amorphous Si₄₄As₃₉Te₁₇; ML-r2SCAN+rVV10 (remark: a learned potential made the glass); energy of formation from the elements 0.07 eV atom⁻¹
monolayer PbI2 on TaN(110); ML-r2SCAN+rVV10; ideal work of separation (unrelaxed) 2.37 J/m2
SnF₃ in R3̄c; ML-HSE06; estimated band gap 3.00 eV
interface of In₀.₂₅Ga₀.₇₅As₀.₆₂₅Sb₀.₃₇₅ with In₀.₀₆₂₅Ga₀.₉₃₇₅As₀.₈₁₂₅P₀.₁₈₇₅ (substrate: GaAs(001)); ML-HSE06+SOC (remark: this method failed a lab check); barrier height for electrons going from the first layer to the second layer 0.08 eV
CaMgTi in P-62m; ML-r²SCAN; shear modulus μ 20.3 GPa
interface of In₀.₅₆₂₅Ga₀.₄₃₇₅As with Cd₀.₁₈₇₅Mg₀.₈₁₂₅S₀.₅₆₂₅Se₀.₄₃₇₅ (substrate: InAs(001)); ML-HSE06+SOC (remark: this method failed a lab check); barrier height for electrons going from the first layer to the second layer 1.05 eV
Mg₄PdO₅ in I4/m; ML-r²SCAN; estimated band gap 0.88 eV
tribasic lead sulfate (Pb₄O₂(SO₄)(OH)₂); ML-r2SCAN+rVV10; CBM effective mass 0.78 mₑ